Estimated by a model fitted to DFT

## P6222 TaGe2(0001)/P-3m1 Er2O2Se(0001) interface
ML-predicted r2SCAN+rVV10 results
remark: this method failed a lab check: work of separation
work of separation W_sep: 1.41 J/m2

## P63/mmc Ru(10-10)/P2/c GdTaO4(001) interface
ML-predicted r2SCAN+rVV10 results
remark: this method failed a lab check: work of separation
work of separation W_sep: 1.62 J/m2

## R-3m PtCoO2(0001) on Pm-3m TmTl(100)
ML-predicted r2SCAN+rVV10 results
work of separation W_sep: 5.84 J/m2

## Pm-3m ZrIr3(111) on P-6m2 TaN(10-10)
ML-predicted r2SCAN+rVV10 results
work of separation W_sep: 2.93 J/m2

## P63/mcm Y5Ge3(0001) on F-43m ZnTe(111)B
ML-predicted r2SCAN+rVV10 results
remark: this method failed a lab check: work of separation
work of separation W_sep: 1.62 J/m2

## P63/mmc Ru(0001) on P-62m Pd2Si(10-10)
ML-predicted r2SCAN+rVV10 results
work of separation W_sep: 4.01 J/m2

## I4/mmm NbGa3(101)/Fm-3m Li2Se(111) interface
ML-predicted r2SCAN+rVV10 results
remark: this method failed a lab check: work of separation
work of separation W_sep: 0.81 J/m2

## Pm-3n V3Ge(111)/P63/mmc Mg(0001) interface
ML-predicted r2SCAN+rVV10 results
work of separation W_sep: 2.32 J/m2